At the ML-r²SCAN level, the (20-1) surface of Sr4Ti5Ge4O22 [C2/m] (from the bulk band edges) shows an ionization energy of 7.08 eV.